Task: estimate the ML-r2SCAN result for Sn6GaIn in P4/mmm, No. 123.
Answer: ħω_p 9.0 eV

Task: estimate the ML-r2SCAN result for La2Mg2ZnGaCo2 in Cmcm.
Answer: ħω_p (r²SCAN) 2.1 eV

Q: What does ML-r2SCAN give for Zr5TaSi4 in Pbam, No. 55?
A: The ħω_p is 2.5 eV.

Q: What does ML-r2SCAN give for Sc3NiTe2Sn3 in Cm, No. 8?
A: The ħω_p is 2.6 eV.

Q: What does ML-r2SCAN give for InMgPd2 in F-43m, No. 216?
A: The ħω_p (r²SCAN) is 7.8 eV.

Task: estimate the ML-r2SCAN result for Ti2ScB4C in R-3m, No. 166.
Answer: ħω_p 4.2 eV

Q: What does ML-r2SCAN give for YHf7Fe5Ge7Pt14 in C2, No. 5?
A: The ħω_p is 1.6 eV.

Q: What does ML-r2SCAN give for Pt4Ag2Zn3 in C2/m, No. 12?
A: The ħω_p is 6.1 eV.

Task: estimate the ML-r2SCAN result for Sr2CuAu in Pmn21.
Answer: ħω_p 3.7 eV

Task: estimate the ML-r2SCAN result for InPt9Pd2 in P4/mmm, No. 123.
Answer: ħω_p 5.0 eV

Q: What does ML-r²SCAN, from the Fermi surface give for LuSi4 in P4/mbm, No. 127?
A: The mean free-carrier plasma frequency ω_pl is 4.5 eV.

Task: estimate the ML-r2SCAN result for Al2CrV6 in P4/mmm, No. 123.
Answer: ħω_p 2.6 eV